{"compound": "rhombohedral La4CrS8", "space_group": "No. 166", "method": "ML-r2SCAN meta-GGA", "predicted bandgap [eV]": 0.0}
{"compound": "orthorhombic Ca2Sc3Al5", "space_group": "No. 72", "method": "ML-r2SCAN meta-GGA", "predicted bandgap [eV]": 0.0}
{"compound": "trigonal PbTe2O8", "space_group": "No. 164", "method": "ML-r2SCAN meta-GGA", "predicted bandgap [eV]": 1.0}
{"compound": "trigonal MnFeSiO5", "space_group": "No. 156", "method": "ML-r2SCAN+U", "predicted bandgap [eV]": 1.2}
{"compound": "monoclinic AmFeGe2O7", "space_group": "No. 14", "method": "ML-r2SCAN+U", "predicted bandgap [eV]": 1.0}
{"compound": "tetragonal La7SmGa8Ni8Pd8", "space_group": "No. 111", "method": "ML-r2SCAN meta-GGA", "remark": "4f levels left out", "predicted bandgap [eV]": 0.0}
{"compound": "orthorhombic VCrB", "space_group": "No. 62", "method": "ML-r2SCAN meta-GGA", "predicted bandgap [eV]": 0.0}
{"compound": "Ba4SbZn3", "space_group": "P4/mmm", "method": "ML-r2SCAN meta-GGA", "predicted bandgap [eV]": 0.0}